Estimates for ideal, clean interfaces

crystal  theory  remark  work of separation [J/m^2]
tetragonal WSi2(101) with a tetragonal NbP(001) overlayer  ML-predicted r2SCAN+rVV10  -  4.22
orthorhombic RuGa2(111) with a cubic Mo3Si(100) overlayer  ML-predicted r2SCAN+rVV10  this method failed a lab check: work of separation  3.56
Pnma Ru4Si3(001) on Cmcm LaRh(010)  ML-predicted r2SCAN+rVV10  -  3.07
cubic Ca(100) with a MAX-phase Zr2InN(0001) overlayer  ML-predicted r2SCAN+rVV10  -  1.8